Estimated by a model fitted to DFT

We ran estimated r2SCAN+rVV10 on C2/c Nb2O5(100) on P42/nmc ZrO2(100) and found that its work of separation is 1.6 J/m².

When Fm-3m Pt(111) on C2/c SrGa4O7(100) is calculated with estimated r2SCAN+rVV10 (remark: this method failed a lab check: work of separation), the work of separation is 2.1 J/m².

When I4/mcm Co$_2$B(101) on top of Pm-3m YbPd(110) is calculated with estimated r2SCAN+rVV10, the work of separation is 2.9 J/m².

When I4/mmm TiGa$_3$(001) on top of Fm-3m SrS(100) is calculated with estimated r2SCAN+rVV10 (remark: this method failed a lab check: work of separation), the work of separation is 0.8 J/m².

We ran estimated r2SCAN+rVV10 on P21/m Pt6Si5(001) on C2/c Pd5B2(100) and found that its work of separation is 3.4 J/m².

We ran estimated r2SCAN+rVV10 on Im-3m Nb(100) on top of Pnma CaMnO$_3$(010) (remark: this method failed a lab check: work of separation) and found that its work of separation is 3.9 J/m².

When Pm-3m ZrRh3(100) on P63/mmc Co(0001) is calculated with estimated r2SCAN+rVV10, the work of separation is 4.3 J/m².

When Ccce AuSn$_4$(001) on top of Pm-3m VTc(111) is calculated with estimated r2SCAN+rVV10, the work of separation is 3.3 J/m².

We ran estimated r2SCAN+rVV10 on P212121 BaGeO3(001) on P3121 Te(10-10) and found that its work of separation is 0.4 J/m².

We ran estimated r2SCAN+rVV10 on Fm-3m Ni(111) on top of Pm-3m Cu$_3$Au(100) and found that its work of separation is 3.8 J/m².

When Cmcm AgCuS(010) on top of Fm-3m NaCl(100) is calculated with estimated r2SCAN+rVV10, the work of separation is 0.2 J/m².

We ran estimated r2SCAN+rVV10 on P6/mmm NbB$_2$(10-11) on top of P4$_2$/nmc ZrO$_2$(100) (remark: this method failed a lab check: work of separation) and found that its work of separation is 1.5 J/m².

When TiN(001) bonded to B-terminated MgB$_2$(10−14) is calculated with estimated r2SCAN+rVV10 (remark: this method has passed no lab check, and failed one on pairs that react), the work of separation is 1.1 J/m².

We ran estimated r2SCAN+rVV10 on Pnma Ni$_2$Ge(101) on top of P6$_3$/mmc AuSn(10-10) and found that its work of separation is 1.9 J/m².

We ran estimated r2SCAN+rVV10 on Fm-3m K$_2$S(110) on top of P-4m2 AlInAs$_2$(100) [zincblende (110)] and found that its work of separation is 0.7 J/m².

We ran estimated r2SCAN+rVV10 on P4$_2$/mnm MgF$_2$(101) on top of Cmcm InPO$_4$(010) and found that its work of separation is 0.6 J/m².